Approximate values from a learned model for possibly hypothetical materials (not first-principles results).

* Y₆MoO₁₂ (yttrium molybdenum oxide) (R3̄, rhombohedral), (213̄4) surface, from the bulk band edges: ML-DFT (r2SCAN) ionisation energy 5.74 eV
* SrCaMn2N6 (Pmc21), (100) surface, from the bulk band edges: ML-hybrid DFT (HSE06) ionisation energy 4.28 eV
* RbAuF6 (R-3), (0001) surface, from the bulk band edges: ML-hybrid DFT (HSE06) ionisation energy 10.28 eV
* SbGaS₃(102) surface (Pnma, orthorhombic), from the bulk band edges: ML-hybrid DFT (HSE06) ionisation energy 6.31 eV
* ThLa₂Sr₂Si₄S₁₅(101̄) surface (P1̄, triclinic), from the bulk band edges: ML-DFT (r2SCAN) ionisation energy 6.12 eV
* Sr₃In₂P₄ (strontium indium phosphide) (C2/c, monoclinic), (001) surface, from the bulk band edges: ML-DFT (r2SCAN) ionisation energy 3.72 eV
* FeSc₃O₆ (iron scandium oxide) (C2/c, monoclinic), (221̄) surface, from the bulk band edges: ML-r²SCAN+U ionisation energy 6.51 eV
* Ba₃YIrO₆ (barium yttrium iridium oxide) (R3̄c, rhombohedral), (0001) surface, from the bulk band edges: ML-DFT (r2SCAN) ionisation energy 2.82 eV
* AgSO₃F(100) surface (P2₁, monoclinic), from the bulk band edges: ML-DFT (r2SCAN) ionisation energy 7.09 eV
* LiCa₂CN₂Br₃(100) surface (Fd3̄m, cubic), from the bulk band edges: ML-DFT (r2SCAN) ionisation energy 6.38 eV
* ordered In₀.₉₃₇₅Al₀.₀₆₂₅N(110) surface (I4̄3m, cubic), from the bulk band edges: ML-r²SCAN+rVV10 ionisation energy 5.46 eV
* Ba2La4Mg3Be9Te20 (P2/c), (010) surface, from the bulk band edges: ML-hybrid DFT (HSE06) ionisation energy 5.13 eV
* Ca₂MgN₂ (calcium magnesium nitride) (Ibam, orthorhombic), (101) surface, from the bulk band edges: ML-hybrid DFT (HSE06) ionisation energy 2.98 eV
* Ga₂Te₃ (gallium telluride) (Pnma, orthorhombic), (201) surface, from the bulk band edges: ML-hybrid DFT (HSE06) ionisation energy 5.35 eV
* ordered Cd₀.₅Mg₀.₅Po(001) surface (Pnma, orthorhombic), from the bulk band edges: ML-hybrid DFT (HSE06) ionisation energy 5.38 eV
* Sb₂Te₃(111) surface (P2₁/c, monoclinic), from the bulk band edges: ML-hybrid DFT (HSE06) ionisation energy 4.93 eV
* CuCa₉O₁₀ (copper calcium oxide) (C2/m, monoclinic), (301̄) surface, from the bulk band edges: ML-DFT (r2SCAN) ionisation energy 3.59 eV
* Li₅AsS₄Br₂(120) surface (Amm2, orthorhombic), from the bulk band edges: ML-hybrid DFT (HSE06) ionisation energy 6.80 eV
* Cd₂V₂O₇ (cadmium vanadium oxide) (P1̄, triclinic), (010) surface, from the bulk band edges: ML-DFT (r2SCAN) ionisation energy 7.54 eV
* CuAlZrS₄ (copper aluminum zirconium sulfide) (Imma, orthorhombic), (001) surface, from the bulk band edges: ML-hybrid DFT (HSE06) ionisation energy 6.11 eV
* AlCuO₂ (aluminum copper oxide) (P6₃/mmc, hexagonal), (0001) surface, from the bulk band edges: ML-hybrid DFT (HSE06) ionisation energy 4.83 eV
* AgZn2InS4 (P1), (10-1) surface, from the bulk band edges: ML-hybrid DFT (HSE06) ionisation energy 6.54 eV
* SrCaMgP2 (Cmc21), (100) surface, from the bulk band edges: ML-hybrid DFT (HSE06) ionisation energy 4.16 eV
* TcSbO₂F₈(011) surface (P2₁/c, monoclinic), from the bulk band edges: ML-hybrid DFT (HSE06) ionisation energy 11.42 eV
* Ba₂CeTiO₆ (barium cerium titanium oxide) (Fm3̄m, cubic), (111) surface, from the bulk band edges: ML-r²SCAN+U ionisation energy 4.42 eV
* Bi₂MgPtO₆ (bismuth magnesium platinum oxide) (P2₁/c, monoclinic), (111) surface, from the bulk band edges: ML-hybrid DFT (HSE06) ionisation energy 6.14 eV
* LiZnAs (lithium zinc arsenide) (R3, rhombohedral), (101̄1) surface, from the bulk band edges: ML-r²SCAN+rVV10 ionisation energy 3.81 eV
* NbVSn₄O₁₂ (niobium vanadium tin oxide) (P1̄, triclinic), (310) surface, from the bulk band edges: ML-r²SCAN+U ionisation energy 6.37 eV
* Al₇NaO₂N₆(230) surface (Pmn2₁, orthorhombic), from the bulk band edges: ML-r²SCAN+U ionisation energy 5.50 eV
* In₂TaCl₆ (indium tantalum chloride) (Fm3̄m, cubic), (331) surface, from the bulk band edges: ML-hybrid DFT (HSE06) ionisation energy 5.43 eV
* ZnMnTa₂O₈ (zinc manganese tantalum oxide) (C2, monoclinic), (111̄) surface, from the bulk band edges: ML-r²SCAN+U ionisation energy 7.79 eV
* Sr₁₅Ti₁₆SnO₄₈ (strontium titanium tin oxide) (I4mm, tetragonal), (110) surface, from the bulk band edges: ML-DFT (r2SCAN) ionisation energy 5.51 eV